These calculated values have been blurred a little, so none is exact

Crystal, Symmetry, Case, Method, Remark, Result
wurtzite zinc oxide, P63mc, S–Mg complex (SO–MgZn), approximate DFT-HSE06, -, complex binding energy for E_F = E_v + E_g/2 (positive means attraction) -0.19 eV
α-quartz silica, -, Li–Sn complex (Li_i–Sn_Si), approximate DFT-HSE06, -, complex binding energy for Sn_Si[-] + Li_i[+] ⇌ (Sn_Si–Li_i)[0] (positive means attraction) 2.21 eV
m-hafnia, -, Y–Y complex (YHf–YHf), approximate DFT-HSE06, -, complex binding energy for Y_Hf[-] + Y_Hf[-] ⇌ (Y_Hf–Y_Hf)[2-] (positive means attraction) -0.55 eV
4H-SiC, P63mc, C on Si's site next to Si on C's site, approximate DFT-HSE06, -, complex binding energy for C_Si[0] + Si_C[0] ⇌ (C_Si–Si_C)[0] (positive means attraction) 2.22 eV
alpha-gallium nitride, -, F–Sn complex (F_i–Sn_Ga), approximate DFT-HSE06, F_i can rearrange into a lower defect, complex binding energy for neutral pair from neutral constituents (positive means attraction) 2.99 eV
α-aluminum oxide, R-3c, Mg–Cl complex (MgAl–ClO), approximate DFT-HSE06, -, "complex binding energy for p-type limit, E_F = E_v (positive means attraction) 0.7 eV"
monoclinic zirconium dioxide, P21/c, C–Al complex (CO–AlZr), approximate DFT-HSE06, -, complex binding energy for Al_Zr[-] + C_O[2-] ⇌ (Al_Zr–C_O)[3-] (positive means attraction) -0.3 eV
diamond cubic silicon, Fd-3m, Sb–vacancy pair (VSi–SbSi), approximate DFT-HSE06, -, complex binding energy for Sb_Si[+] + V_Si[0] ⇌ (Sb_Si–V_Si)[+] (positive means attraction) 1.14 eV
β-Ga2O3, C2/m, Ge on Ga's site next to Si on Ga's site, approximate DFT-HSE06, -, complex binding energy for Ge_Ga[+] + Si_Ga[+] ⇌ (Ge_Ga–Si_Ga)[2+] (positive means attraction) -0.4 eV
ordered Hf0.5Zr0.5O2, Pc, "Sr–N complex (SrHf–NO), atomically ordered alloy", approximate DFT-HSE06, -, complex binding energy for neutral pair from neutral constituents (positive means attraction) 2.8 eV
rutile germania, -, Sb–Sb complex (SbGe–SbGe), approximate DFT-HSE06, -, complex binding energy for neutral pair from neutral constituents (positive means attraction) -0.5 eV
h-boron nitride, -, C–Al complex (CN–AlB), approximate DFT-HSE06, -, complex binding energy for Al_B[0] + C_N[-] ⇌ (Al_B–C_N)[-] (positive means attraction) -0.4 eV